Surrogate-model predictions for real and hypothetical materials:

matlockite-type LaOCl(001) covered by Cu3Au(111); ML-r2SCAN+rVV10 with HSE06 band edges; barrier height ΦBn: 2.01 eV